Neural-network predictions for possibly hypothetical materials

formula	theory	remark	work of separation (WoS) [J/m²]
Pt(001) on LaB6(111) (calcium hexaboride structure)	ML-r2SCAN+rVV10	this method failed a lab check	3.5
Ni(111) deposited on NiSi(111) (MnP structure)	ML-r2SCAN+rVV10	this method failed a lab check	3.9
Sc(0001) on CdF2(111) (fluorite structure)	ML-r2SCAN+rVV10	this method failed a lab check	3.5
Ir(001) on TaB(111) (CrB structure)	ML-r2SCAN+rVV10	this method failed a lab check	5.8
Ir(111) deposited on BaO-terminated BaZrO3(001) (cubic perovskite structure)	ML-r2SCAN+rVV10	this method failed a lab check	0.8
NiAl(110) deposited on SiO2(111) (α-cristobalite structure)	ML-r2SCAN+rVV10	this method failed a lab check	0.7
TiN(001) deposited on GaN(11−20) (wurtzite structure)	ML-r2SCAN+rVV10	this method failed a lab check	1.3
Pt(001) deposited on VB(111) (CrB structure)	ML-r2SCAN+rVV10	this method failed a lab check	5.0
Re(0001) deposited on C(110) (diamond structure)	ML-r2SCAN+rVV10	this method failed a lab check	5.4
La(001) deposited on ReO3(110) (rhenium trioxide structure)	ML-r2SCAN+rVV10	this method failed a lab check	4.4
Li(110) deposited on Ti-terminated TiB2(0001) (aluminium diboride structure)	ML-r2SCAN+rVV10	this method failed a lab check	2.2
Sb(0001) deposited on WC-terminated W2C(110) (ζ-Fe2N structure)	ML-r2SCAN+rVV10	this method failed a lab check	1.8
Fe(110) deposited on Si-terminated Ti3SiC2(0001) (312 MAX structure)	ML-r2SCAN+rVV10	this method failed a lab check	4.4
CuZn(110) deposited on HfGeO4(112) (scheelite structure)	ML-r2SCAN+rVV10	this method failed a lab check	1.6
Cr(110) on MgTiO3(0001) (ilmenite structure)	ML-r2SCAN+rVV10	this method failed a lab check	1.3
Hf(0001) deposited on MgO(110) (rock salt structure)	ML-r2SCAN+rVV10	this method failed a lab check	2.5
Pd(001) deposited on HfN(110) (rock salt structure)	ML-r2SCAN+rVV10	this method failed a lab check	4.2
CuAu(101) on TiSi(110) (FeB structure)	ML-r2SCAN+rVV10	this method failed a lab check	2.5
Pb(001) on TeO2(101) (paratellurite structure)	ML-r2SCAN+rVV10	this method failed a lab check	0.3
Ir(001) deposited on LaAlO3(11−20) (rhombohedral perovskite structure)	ML-r2SCAN+rVV10	this method failed a lab check	1.8
La(001) deposited on Ti-terminated Ti5Si3(0001) (Mn5Si3 structure)	ML-r2SCAN+rVV10	this method failed a lab check	2.4
Ga(010) on MoN(0001) (δ-MoN structure)	ML-r2SCAN+rVV10	this method failed a lab check	2.4
Bi(0001) deposited on Ta2C(01−12) (anti-CdI2 structure)	ML-r2SCAN+rVV10	this method failed a lab check	2.0
Cu(111) deposited on CaMoO4(112) (scheelite structure)	ML-r2SCAN+rVV10	this method failed a lab check	0.7
Cu3Au(111) deposited on ThO2(110) (fluorite structure)	ML-r2SCAN+rVV10	this method failed a lab check	0.9
Ru(0001) deposited on RuO2(101) (rutile structure)	ML-r2SCAN+rVV10	this method failed a lab check	3.1
Au(001) deposited on Na2O(111) (antifluorite structure)	ML-r2SCAN+rVV10	this method failed a lab check	0.7
Hf(0001) on Ta2B(101) (CuAl2 structure)	ML-r2SCAN+rVV10	this method failed a lab check	4.5
Sr(001) deposited on Li2O(111) (antifluorite structure)	ML-r2SCAN+rVV10	this method failed a lab check	0.3
Re(0001) deposited on KTaO3(110) (cubic perovskite structure)	ML-r2SCAN+rVV10	this method failed a lab check	1.3
Rh(111) on Al-ended LiAlO2(101) (γ-LiAlO2 structure)	ML-r2SCAN+rVV10	this method failed a lab check	1.7
Ca(001) deposited on LiTaO3(11−20) (lithium niobate structure)	ML-r2SCAN+rVV10	this method failed a lab check	1.6